Rough figures, taken from calculations and perturbed at random

approximate DFT-r2SCAN gives As migration by the interstitial mechanism in HfZrO4 (Pc) (ordered ferroelectric, charge +5) a migration barrier along [1 0 0] of 2.13 eV.
approximate DFT-r2SCAN gives Sb migration by the interstitial mechanism in SrTiO3 (I4/mcm) (tetragonal, charge +3) (remark: At the highest saddle the closed shell isn't the lowest electronic state) a migration barrier for 3D diffusion of 2.5 eV.
approximate DFT-r2SCAN gives C migration by the interstitial mechanism in AlN (P63mc) (wurtzite, charge -2) (remark: In r2SCAN a form with the displaced host atom further from the guest, or the host further rearranged, lies up to 0.1 eV below the lowest compact form) a migration barrier for 3D diffusion of 1.83 eV.
approximate DFT-r2SCAN gives Br<sub>i</sub> diffusion in zincblende boron nitride (singly negative) a migration barrier for 3D diffusion of 4.39 eV.
approximate DFT-r2SCAN predicts that As migration by the interstitial mechanism in WSe2 (P63/mmc) (bulk 2H, charge +1, unpaired electrons: 2) (remark: r2SCAN's barrier changed by -0.17 eV from the smaller supercell to the larger, so it may not be converged in the cell's size) has a migration energy in the (0 0 1) plane of 0.13 eV.
approximate DFT-HSE06 predicts that vacancy-assisted diffusion of substitutional zinc on beryllium sites in wurtzite beryllium oxide (doubly negative) has a migration energy in the (0 0 1) plane of 1.71 eV.
approximate DFT-r2SCAN predicts that Mn<sub>i</sub> diffusion in gallium arsenide (GaAs) (singly positive, unpaired electrons: 4) has a migration barrier for 3D diffusion of 0.81 eV.
approximate DFT-HSE06 gives vacancy-assisted diffusion of substitutional hafnium on yttrium sites in bixbyite yttrium oxide (doubly negative) a migration barrier for 3D diffusion of 3.57 eV.
approximate DFT-HSE06 gives Ga<sub>i</sub> diffusion in bixbyite scandium oxide (singly positive) a migration barrier for 3D diffusion of 0.83 eV.
approximate DFT-HSE06 gives P migration by the interstitial mechanism in GaSb (F-43m) (zinc-blende, charge +1) a migration barrier for 3D diffusion of 0.71 eV.
approximate DFT-r2SCAN gives Al<sub>i</sub> diffusion in α-quartz silica (triply positive) a migration barrier along [0 0 1] of 0.09 eV.
approximate DFT-r2SCAN predicts that vacancy-assisted diffusion of substitutional chlorine on oxygen sites in rutile tin dioxide (triply positive) has a migration barrier for 3D diffusion of 2.2 eV.
approximate DFT-HSE06 predicts that Bi migration by the vacancy mechanism in Ge (Fd-3m) (diamond-cubic, on Ge's site, paired with a vacancy of Ge, charge -2, unpaired electrons: 1) (remark: At the lowest form or the saddle a carrier is only weakly bound, and spreads over much of the supercell; The program warned of excitonic_instability at the lowest form or on the highest hop, so an electronic state may not be the lowest) has a migration barrier for 3D diffusion of 1.25 eV.
approximate DFT-r2SCAN gives interstitial vanadium diffusion in silicon (Si) (net charge 0, unpaired electrons: 1) (remark: If the spin changes on the way, to 5 unpaired electrons, the barrier in r2SCAN could be as low as 1.18 eV; In HSE06 the form with 5 unpaired electrons is 0.09 eV lower, and its own barrier is 1.00 eV; If the spin changes on the way, to 3 unpaired electrons, the barrier in r2SCAN could be as low as 1.38 eV; If the spin changes on the way, to 3 unpaired electrons, the barrier in HSE06 could be as low as 1.12 eV) a migration barrier for 3D diffusion of 1.66 eV.
approximate DFT-HSE06 gives Cr<sub>i</sub> diffusion in magnesium oxide (MgO) (singly positive, unpaired electrons: 5) a migration barrier for 3D diffusion of 0.14 eV.
approximate DFT-r2SCAN predicts that vacancy-assisted diffusion of substitutional copper on zinc sites in zinc selenide (ZnSe) (doubly negative, unpaired electrons: 1) has a migration barrier for 3D diffusion of 0.88 eV.
approximate DFT-r2SCAN predicts that N<sub>i</sub> diffusion in rhombohedral lithium tantalate (triply positive) has a migration energy in the (0 0 1) plane of 1.16 eV.
approximate DFT-HSE06 predicts that Br migration by the interstitial mechanism in GeO2 (P42/mnm) (rutile, charge -1) has a migration barrier for 3D diffusion of 0.82 eV.
approximate DFT-r2SCAN gives S<sub>i</sub> diffusion in hexagonal lanthanum oxide (doubly negative) (remark: In r2SCAN a form with the displaced host atom further from the guest, or the host further rearranged, lies up to 1.2 eV below the lowest compact form; The lowest form's or the saddle's largest moves, in the smaller cell and then in HSE06, add up to over 0.8 Å, so HSE06's value is less sure) a migration energy in the (0 0 1) plane of 0.24 eV.